Q: What does ML-r2SCAN+rVV10 give for K2In7Bi (P4mm)?
A: The estimated band gap Eg is 0.00 eV.

Q: What does ML-r²SCAN give for 35.2ZrO2-33HfO2-13.6La2O3-18.2SiO2 glass (mol%) (remark: a learned potential made the glass)?
A: The low-frequency dielectric constant is 19.0.